Neural-network predictions for real and hypothetical materials:

La₂Pd₃Zn₄In in P4̄m2, #115 | ML-r²SCAN | Debye sound velocity v_D 1.60 km s⁻¹
BiInS in P3m1, #156 | ML-r2SCAN+rVV10 | Debye sound velocity v_D 1.55 km s⁻¹
CaCuMnS₃ in P2₁/m, #11 | ML-r²SCAN | Debye sound velocity v_D 3.07 km s⁻¹
SrZn₂O₃ in Immm, #71 | ML-r²SCAN | Debye sound velocity v_D 3.54 km s⁻¹
LiNa₄Ru₂H₁₃ in P6₃/mmc, #194 | ML-r²SCAN | Debye sound velocity v_D 3.06 km s⁻¹
LaScN2 in R-3m | ML-r²SCAN | Debye sound velocity v_D 4.36 km s⁻¹
Fr₂UF₈ in I4/mmm, #139 | ML-r²SCAN | Debye sound velocity v_D 1.27 km s⁻¹
Mg₃(SbO₃)As in P6₃/mmc, #194 | ML-r²SCAN | Debye sound velocity v_D 3.76 km s⁻¹